According to ML-HSE06, tetragonal Hf2TiZn4Sb4 [I-42m] has a predicted bandgap of 0.0 eV. According to ML-HSE06, monoclinic lanthanum pentaphosphide (LaP5) [P21/m] has a predicted bandgap of 0.5 eV. At the ML-HSE06 level, monoclinic Li3Mg2RuO6 [C2/m] shows a predicted bandgap of 2.9 eV. According to ML-DD-r2SCANH with spin-orbit coupling, RbSH·H2O [Cmc21] has a predicted bandgap of 6.9 eV. According to ML-HSE06, cubic Hg(NO3)2 [Pa-3] has a predicted bandgap of 4.1 eV. At the ML-DD-r2SCANH with spin-orbit coupling level, orthorhombic Na2MgTe2 [Ibam] shows a predicted bandgap of 3.6 eV. According to ML-HSE06, rhombohedral Na3Zr(SO4)3F [R3] has a predicted bandgap of 6.1 eV. At the ML-HSE06 level, rhombohedral CaMn2HfO6 [R3] shows a predicted bandgap of 1.6 eV. According to ML-HSE06, cubic Li3Y3TeI14 [P213] has a predicted bandgap of 2.7 eV. At the ML-HSE06 level, monoclinic V2W3O14 [P2/c] shows a predicted bandgap of 2.6 eV. At the ML-HSE06 level, orthorhombic AlFeNi4Bi2O12 [Cmm2] shows a predicted bandgap of 0.9 eV. According to ML-evGW0, trigonal Ca3SiP4 [P-31m] has a predicted bandgap of 1.7 eV. According to ML-DD-r2SCANH with spin-orbit coupling, orthorhombic SrGa2O3S [Imm2] has a predicted bandgap of 5.5 eV. According to ML-HSE06, Sr2Y2MgZr3O12 [P1] has a predicted bandgap of 5.7 eV. According to ML-HSE06, monoclinic SrAgSnTe3 [P21/m] has a predicted bandgap of 0.0 eV. At the ML-HSE06 level, Cs12Rb12Cd3NiI32 [Imm2] shows a predicted bandgap of 2.9 eV. According to ML-HSE06, triclinic C12Rb9NO4S2 [P-1] has a predicted bandgap of 3.1 eV. According to ML-HSE06, hexagonal aluminum vanadate (AlVO4) [P6422] has a predicted bandgap of 5.2 eV. At the ML-HSE06 level, monoclinic Y2Ag4Se5 [Pm] shows a predicted bandgap of 1.4 eV. At the ML-HSE06 level, triclinic zinc disulfate (ZnS2O7) [P1] shows a predicted bandgap of 6.9 eV. According to ML-HSE06, orthorhombic Rb2HfBr5F [Pmmn] has a predicted bandgap of 4.4 eV. At the ML-HSE06 level, rhombohedral RBBF (RbBe2(BO3)F2) [R-3c] shows a predicted bandgap of 8.1 eV. At the ML-DD-RSH-CAM with spin-orbit coupling level, K2CdGeSeS3 [Pc] shows a predicted bandgap of 4.3 eV. According to ML-HSE06, orthorhombic Sr7Nd7Zn2O8 [Pmm2] (remark: 4f levels left out) has a predicted bandgap of 0.0 eV. At the ML-HSE06 level, monoclinic Bi4Te3O3 [Cm] shows a predicted bandgap of 0.7 eV. At the ML-HSE06 level, rhombohedral Sb3AsO6 [R-3m] shows a predicted bandgap of 4.1 eV. At the ML-HSE06 level, monoclinic KAl5S8 [C2/m] shows a predicted bandgap of 3.3 eV. At the ML-HSE06 level, tetragonal SrCuTeF [P4/nmm] shows a predicted bandgap of 2.5 eV. According to ML-HSE06, orthorhombic Sc2Rh5ZnSi2 [Cmcm] has a predicted bandgap of 0.0 eV. According to ML-HSE06, cubic Cu2MgMoO6 [Fm-3m] has a predicted bandgap of 2.0 eV. At the ML-HSE06 level, orthorhombic Ca6Ga5RhF24 [Fmmm] shows a predicted bandgap of 3.0 eV. At the ML-HSE06 level, rhombohedral CaLu3CO3 [R3m] shows a predicted bandgap of 0.0 eV.